Surrogate-model predictions for materials that may not exist:

## (10-1) KTh3Nb3TlPbCl18 surface in P-1
an ML model of the study of adsorption in HSE06 (starting from r2SCAN's structures) results
HSE06 ΔE_ads(S): -0.27 eV

## SbAs3O6 in Cmc21, (010) surface
ML-RPBE results
DFT (RPBE) adsorption energy for N*: 2.30 eV